amorphous 82TiO2–13SrO–5ZrO2 (mol%) by ML-r2SCAN with HSE06's shift (remark: a learned potential made the glass; this method failed a lab check) -> predicted optical band gap (Tauc) 4.13 eV
amorphous Si55B45 oxynitride with 40% N by ML-r2SCAN with HSE06's shift (remark: a learned potential made the glass; this method failed a lab check) -> predicted optical band gap (Tauc) 5.22 eV
amorphous 89.7WO3–7.2GeO2–3.1Na2O (mol%) by ML-r2SCAN with HSE06's shift (remark: a learned potential made the glass; this method failed a lab check) -> predicted optical band gap (Tauc) 4.01 eV
amorphous As18La25Se57 by ML-r2SCAN with HSE06's shift (remark: a learned potential made the glass; this method failed a lab check) -> predicted optical band gap (Tauc) 1.99 eV
amorphous 45.2GeO2–21.2Ta2O5–15.8B2O3–17.8TiO2 (mol%) by ML-r2SCAN with HSE06's shift (remark: a learned potential made the glass; this method failed a lab check) -> predicted optical band gap (Tauc) 4.74 eV
amorphous In74Sn11Zn10Al5 oxide by ML-r2SCAN with HSE06's shift (remark: a learned potential made the glass; this method failed a lab check) -> predicted optical band gap (Tauc) 2.07 eV
a-Hf0.91Al0.09O1.081N0.582 by ML-r2SCAN with HSE06's shift (remark: a learned potential made the glass; this method failed a lab check) -> predicted optical band gap (Tauc) 3.58 eV
a-Hf0.69Si0.31O0.138N1.241 by ML-r2SCAN with HSE06's shift (remark: a learned potential made the glass; this method failed a lab check) -> predicted optical band gap (Tauc) 3.12 eV